Estimates, from a fitted model

For each compound: ML-estimated lattice constant c [Å]; ML-estimated bulk modulus K [GPa]
Rb3Sc2I9 (P63/mmc): 14.32 12
RbGd0.5Tm0.5Se2 (R-3m): 27.01 39
Sr3BN3 (P4/mmm): 9.05 69
Sn0.05Au0.95 (I4/mmm): 7.65 150
Nb0.05Ta0.5Cs0.5S2 (P63/mmc): 10.43 20
Sc2ZnIr5B2 (P4/mbm): 2.934 250
CsAlClF3 (I-42m): 10.01 33
CeRhPd4Si2 (P4/mmm): 6.40 140
Tb3Ni10Mn3B2 (P6/mmm): 6.67 140
Li6TlBiO6 (R-3m): 14.72 74
TiAlPd (P63/mmc): 5.75 140
Lu3GaCoS7 (P63): 6.49 75
Co3Sn2S1.92Se0.08 (R-3m): 15.18 110
TbNi6Ge6 (P6/mmm): 8.24 150
RbErTe2 (R-3m): 26.29 30
BaLi2Hg2O4 (P4/nbm): 8.23 58
Ho2CdSi2 (P4/mbm): 3.945 90
InPPt2.6Pd0.4 (P4/nmm): 6.20 170
Hf2Al4C5 (R3m): 31.81 190
LiBr0.1Cl0.9 (P63mc): 8.54 30
Ti9Fe1.92Os0.08B8Ru18 (P4/mbm): 3.164 280
Co0.56Fe0.44Cd (P6/mmm): 4.873 100
Sr6Eu(ClF6)2 (P-6): 6.34 68
Nb9Pb12O20F29 (I4/m): 7.09 51
LaPt2As2 (P4/nmm): 9.68 130
AsRu2 (P4/nmm): 3.913 220
KGa2Cu4 (I4/mcm): 9.20 60
La2.94Zr2.06Si3 (P63/mcm): 8.46 75
IOY (P4/nmm): 9.55 37
SmZn2Sb2 (P-3m1): 7.19 57
VAgS2 (P63/mmc): 12.34 80
K2Si3PtO9 (P63/m): 8.97 69